{"compound": "PrNaTe₂", "space_group": "#227", "system": "substitutional Mg on the Pr site (Mg_Pr), at the chemical potential limit most favorable to the defect", "method": "ML-r2SCAN+rVV10 with HSE06 band edges", "remark": "further charges may be stable", "ΔH_f (E_F = E_VBM + E_g/2) [eV]": 0.46}
{"compound": "a-(La₂O₃)₀.₇₅₄(TiO₂)₀.₂₄₆", "method": "ML-r2SCAN", "remark": "a learned potential made the glass", "static relative permittivity": 25.9}
{"compound": "InLiF₄", "space_group": "#88", "method": "ML-HSE06", "ε_∞": 2.27}
{"compound": "cubic LaN(100)/monoclinic CuNbO₃(110) heterostructure", "method": "ML-r2SCAN+rVV10 with HSE06 band edges", "valence band offset ΔE_v (positive if lower in CuNbO₃) [eV]": 1.00}
{"compound": "Al₃NiCa₃Si₂", "space_group": "#189", "method": "ML-r2SCAN", "incompressibility [GPa]": 71}
{"compound": "BiAlO₃/AgSbO₃ heterojunction, (001) orientation, at the in-plane lattice constant of SrTiO₃", "method": "an ML model of a dielectric-dependent hybrid with spin–orbit coupling", "remark": "this method failed a lab check", "conduction band offset ΔE_c (positive if lower in BiAlO₃) [eV]": -1.63}
{"compound": "Ba₃AgSbO₆", "space_group": "#167", "method": "ML-r2SCAN", "static k value": 15.4}
{"compound": "Fm-3m Pt(100) on C2/m AlWO4(20-1)", "method": "ML-r2SCAN+rVV10 with HSE06 band edges", "remark": "this method failed a lab check", "electron injection barrier [eV]": 0.49}
{"compound": "CrLuBa₂O₆", "space_group": "#12", "method": "ML-r2SCAN+U", "remark": "without LO-TO splitting", "highest-frequency Γ mode without LO–TO splitting [cm^-1]": 761}
{"compound": "BeMn₂As₂", "space_group": "#137", "method": "ML-HSE06", "ε_∞": 11.0}
{"compound": "Ag(111) on C-ended W2C(110) (ζ-Fe2N structure)", "method": "ML-r2SCAN+rVV10", "remark": "this method failed a lab check", "ideal work of separation (W_sep) [J m-2]": 1.99}
{"compound": "HfCu₂Cd₂S₅", "space_group": "#12", "method": "ML-PBE0", "static k value": 22.5}
{"compound": "Be₁₅Cu₂Zr₂(0001) surface", "space_group": "#166", "method": "ML-r2SCAN", "surface energy per unit area [J m-2]": 2.49}
{"compound": "Li₂FeC₂O₆(102̄) surface", "space_group": "#14", "system": "from the bulk band edges", "method": "ML-r2SCAN+U", "ionisation energy [eV]": 5.00}
{"compound": "crystalline Zr₃HfN₄/Al₂O₃, with 2 O/nm² at the interface", "method": "ML-r2SCAN", "remark": "a learned potential made the glass; this method failed a lab check", "effective workfunction Φ_eff [eV]": 3.76}
{"compound": "Pt₃Pd₂Nb", "space_group": "#11", "method": "ML-r2SCAN", "incompressibility [GPa]": 238}
{"compound": "Ga₃CuP₂Se₂", "space_group": "#115", "method": "ML-r2SCAN", "mean linear CTE at 300 K [ppm/K]": 7.5}
{"compound": "Mn₆Pr₂La₄O₂₁", "space_group": "#88", "method": "ML-r2SCAN+U", "formation energy per atom [eV/atom]": -2.84}
{"compound": "ZrTa4N", "space_group": "I4/mmm", "system": "neutral N vacancy, N-rich", "method": "ML-r2SCAN", "E_f [eV]": 3.80}
{"compound": "K2PtS2", "space_group": "Immm", "method": "ML-r2SCAN+rVV10", "incompressibility [GPa]": 43.4}
{"compound": "In0.4375Al0.125Ga0.4375As/In0.375Al0.3125Ga0.3125As on GaAs(110)", "method": "ML-HSE06 with spin–orbit coupling", "remark": "this method failed a lab check", "valence band offset ΔE_v (positive if lower in In₀.₃₇₅Al₀.₃₁₂₅Ga₀.₃₁₂₅As) [eV]": 0.11}
{"compound": "AlNaGe₂Se₆", "space_group": "#9", "method": "ML-HSEsol", "ε_∞": 5.28}
{"compound": "ordered Mg₀.₅Cd₀.₅Pt₂", "space_group": "#216", "method": "ML-r2SCAN", "shear modulus μ [GPa]": 60}
{"compound": "Al₀.₅La₀.₅O₀.₉₁N₀.₃₉/GaAs heterojunction", "method": "ML-r2SCAN with hybrid band edges", "remark": "a learned potential made the glass; this method failed a lab check", "conduction band offset ΔE_c (positive if lower in GaAs) [eV]": 1.59}
{"compound": "PtFe₂", "space_group": "#227", "method": "ML-r2SCAN", "remark": "without LO-TO splitting", "highest-frequency Γ mode without LO–TO splitting [cm^-1]": 316}
{"compound": "amorphous Ge39Se61", "method": "ML-r2SCAN+rVV10", "remark": "a learned potential made the glass", "gravimetric density [g cm⁻³]": 4.41}
{"compound": "Ta₃Pr₂SeS₇", "space_group": "#121", "method": "ML-r2SCAN+rVV10", "incompressibility [GPa]": 94}
{"compound": "InₓGa₁₋ₓAs (x = 0.5)/Hg₀.₁₂₅Zn₀.₂₅Cd₀.₃₁₂₅Mg₀.₃₁₂₅Se heterojunction, (001) orientation, at the in-plane lattice constant of GaSb", "method": "ML-HSE06 with spin–orbit coupling", "remark": "this method failed a lab check", "valence band offset ΔE_v (positive if lower in Hg₀.₁₂₅Zn₀.₂₅Cd₀.₃₁₂₅Mg₀.₃₁₂₅Se) [eV]": 0.96}
{"compound": "Hf₂ZnCaO₆", "space_group": "#148", "method": "ML-PBE0", "predicted band-gap energy [eV]": 6.72}
{"compound": "amorphous As22Ge15Se46Te17", "method": "ML-r2SCAN+rVV10", "remark": "a learned potential made the glass", "E_form [eV/atom]": -0.06}
{"compound": "amorphous 63ZrO₂·20.5Ta₂O₅·12.3La₂O₃·4.1Nb₂O₅", "method": "ML-r2SCAN with HSE06's shift", "remark": "a learned potential made the glass; this method failed a lab check", "predicted E_Tauc [eV]": 4.78}
{"compound": "hexagonal GaS(0001)/cubic ZnO(100) heterostructure", "method": "ML-r2SCAN+rVV10 with HSE06 band edges", "valence band offset ΔE_v (positive if lower in ZnO) [eV]": -0.33}